Machine-learning estimates, not calculations

1. GaN, interstitial Cr atoms carrying total charge +1, wurtzite: surrogate r2SCAN kinetic barrier to long-range diffusion 1.39 eV
2. hexagonal BN, vanadium in an interstitial position next to antisite B on the N sublattice: ML-predicted HSE (remark: shallow levels aren't counted) transition level below conduction band (+2/+1) 4.89 eV
3. rutile GeO2, Pt interstitial with charge +2: ML-r2SCAN rate-limiting migration barrier 1.19 eV
4. YOF, diffusing Sb interstitials, q = +5, rhombohedral: surrogate HSE06 migration enthalpy 2.85 eV
5. rhombohedral LaAlO3, Y in interstitial configuration, q = +3: ML-HSE06 migration energy 1.98 eV
6. α-Al2O3 (space group R-3c), Zn substituting for Al and substitutional W on the Al site on neighbouring sites: ML-predicted HSE06 binding energy associated with W_Al(0) + Zn_Al(-1) → W_Al–Zn_Al(-1) 0.08 eV
7. fluorite CaF2, complex of substitutional As on the Ca site and a single Re atom replacing Ca at nearest-neighbour separation: ML-HSE06 (remark: shallow levels aren't counted) energy of the -2/-3 transition above the valence band top 8.07 eV
8. polar orthorhombic HfO2, S atom at an interstitial site [0]: ML-r2SCAN long-range migration barrier 0.93 eV